Rough figures, taken from calculations and perturbed at random.

Evaluating the lowest obtained energy ΔE_min at 3.23 Å defect spacing and charge -1, measured from the closest-pair configuration for a defect pair of a Zn monovacancy and a Cl substitutional on O in wurtzite zinc monoxide with approximate r2SCAN gives about 1.01 eV.
In the case of a defect pair of a Sn substitutional on Ga and an O substitutional on N in hexagonal gallium mononitride, the lowest obtained energy ΔE_min at 3.74 Å defect spacing and charge +2, measured from the closest-pair configuration from approximate r2SCAN is -0.5 eV.
With the approximate r2SCAN functional, the lowest obtained energy ΔE_min at 4.81 Å defect spacing and charge 0, measured from the closest-pair configuration for Mg on Zr's site next to a vacancy of O in monoclinic ZrO2 (P21/c) works out to about 1.4 eV.
Result for an oxygen–hafnium divacancy in m-hafnium(IV) oxide, approximate r2SCAN level, lowest obtained energy ΔE_min at 4.28 Å defect spacing and charge -2, measured from the closest-pair configuration: about 1.58 eV.
The predicted lowest obtained energy ΔE_min at 4.68 Å defect spacing and charge +1, measured from the closest-pair configuration for a defect pair of a Mg substitutional on Zn and a Ga antisite on the Zn site in indium gallium zinc oxide (P2/m, alloy with ordered site occupancy), using approximate r2SCAN, is -0.11 eV.
The lowest obtained energy ΔE_min at 3.57 Å defect spacing and charge +1, measured from the closest-pair configuration for a defect pair of an O monovacancy and a Lu substitutional on Hf in monoclinic hafnium(IV) oxide, according to approximate r2SCAN, is about 0.18 eV.
The table lists the approximate r2SCAN lowest obtained energy ΔE_min at 3.96 Å defect spacing and charge +3, measured from the closest-pair configuration for Nb on Zr's site next to a vacancy of O in monoclinic ZrO2 (P21/c) as about 0.3 eV.
The approximate r2SCAN data give the lowest obtained energy ΔE_min at 3.98 Å defect spacing and charge 0, measured from the closest-pair configuration for a defect pair of a Ta substitutional on Mo and a Cl substitutional on S in 2H-moly disulfide as 0.3 eV.
